Machine-learning estimates, not calculations

estimated r2SCAN+rVV10 gives Pm-3m BaMoO3(100) on P63/mmc NbSe2(0001) a work of separation of 1.4 J/m². estimated r2SCAN+rVV10 predicts that Ti₂N (210) on top of PtCoO₂ (011̄2) has a work of separation of 4 J/m². estimated r2SCAN+rVV10 gives YOF (0001) on top of BiOBr (001) a work of separation of 0.2 J/m². estimated r2SCAN+rVV10 gives AlSb (110) on top of CuGaSe₂ (110) a work of separation of 0.6 J/m². estimated r2SCAN+rVV10 predicts that LuPd (111) on top of HfS₂ (0001) (remark: this method failed a lab check: work of separation) has a work of separation of 1.5 J/m². estimated r2SCAN+rVV10 predicts that Pd₂B (110) on top of WSi₂ (001) has a work of separation of 2.9 J/m². estimated r2SCAN+rVV10 predicts that Cs (110) on top of B₆P (101̄1) (remark: this method failed a lab check: work of separation) has a work of separation of 1.1 J/m². estimated r2SCAN+rVV10 predicts that Nb₃B₂ (100) on top of V₃Sb (110) has a work of separation of 5.7 J/m². estimated r2SCAN+rVV10 gives Nb₂B₃ (010) on top of ZnSe (110) (remark: this method failed a lab check: work of separation) a work of separation of 2 J/m². estimated r2SCAN+rVV10 predicts that WC (112̄0) on top of In (001) has a work of separation of 2.4 J/m². estimated r2SCAN+rVV10 predicts that Pb(001) on OsB2(210) (ruthenium diboride structure) (remark: this method has passed no lab check, and failed one on pairs that react) has a work of separation of 1.5 J/m². estimated r2SCAN+rVV10 predicts that AuSn₄ (010) on top of CaO (100) (remark: this method failed a lab check: work of separation) has a work of separation of 0.7 J/m². estimated r2SCAN+rVV10 gives MoC (101̄0) on top of TiSi₂ (021) [Cmcm] a work of separation of 3.4 J/m². estimated r2SCAN+rVV10 predicts that Al(001) on ZnF2(100) (rutile structure) (remark: this method has passed no lab check, and failed one on pairs that react) has a work of separation of 1.2 J/m². estimated r2SCAN+rVV10 predicts that Mo₅Si₃ (100) on top of MgSb₂O₆ (100) (remark: this method failed a lab check: work of separation) has a work of separation of 3.3 J/m². estimated r2SCAN+rVV10 gives Pm-3m Ti3AlN(100) on P4/mmm BaNb7O9(001) a work of separation of 3 J/m². estimated r2SCAN+rVV10 gives CoPt (101) on top of TaB (111) a work of separation of 4.4 J/m². estimated r2SCAN+rVV10 gives ThN (100) on top of Nb (100) a work of separation of 2.9 J/m². estimated r2SCAN+rVV10 predicts that Ti₂N (111) on top of Y₃Ge₅ (011) has a work of separation of 3 J/m². estimated r2SCAN+rVV10 gives P63/mmc WSe2(0001) on Imma Ca3GeO(110) a work of separation of 0.7 J/m². estimated r2SCAN+rVV10 predicts that hexagonal NbN (101̄0) on top of MgAl₂C₂ (0001) (remark: this method failed a lab check: work of separation) has a work of separation of 1.8 J/m². estimated r2SCAN+rVV10 predicts that Al (100) on top of NdGa₂ (101̄2) has a work of separation of 2 J/m². estimated r2SCAN+rVV10 gives Co₂Al₉ (001) on top of TiAlN₂ (001) [rock salt (100)] a work of separation of 2.4 J/m². estimated r2SCAN+rVV10 predicts that Fm-3m PbS(100) on Fd-3m CoAl2O4(100) has a work of separation of 1.4 J/m². estimated r2SCAN+rVV10 gives Fm-3m Au(100) on Cmce LaOS(201) (remark: this method failed a lab check: work of separation) a work of separation of 0.9 J/m². estimated r2SCAN+rVV10 gives Ga(010) on V2C(111) (ζ-Fe2N structure) (remark: this method has passed no lab check, and failed one on pairs that react) a work of separation of 3.1 J/m². estimated r2SCAN+rVV10 gives Yb (110) on top of MgAg (110) a work of separation of 1.5 J/m². estimated r2SCAN+rVV10 gives YRh₂ (111) on top of Ho (0001) a work of separation of 3.5 J/m². estimated r2SCAN+rVV10 gives NbIr (101) on top of Ta₂GaC (0001) a work of separation of 5.2 J/m². estimated r2SCAN+rVV10 predicts that CdF₂ (110) on top of SnO₂ (100) has a work of separation of 1.3 J/m². estimated r2SCAN+rVV10 predicts that CoGe₂ (201) on top of orthorhombic CsPbBr₃ (010) (remark: this method failed a lab check: work of separation) has a work of separation of 0.5 J/m². estimated r2SCAN+rVV10 gives Rh(001) on Ti-ended Ti2SC(0001) (211 MAX structure) (remark: this method has passed no lab check, and failed one on pairs that react) a work of separation of 6.2 J/m².